Machine-learning estimates for known or invented materials

| crystal | symmetry | case | method | surface energy [J/m2] |
|---|---|---|---|---|
| V3Fe3Si4 | R-3c | (10-14) face | ML-PBEsol | 2.60 |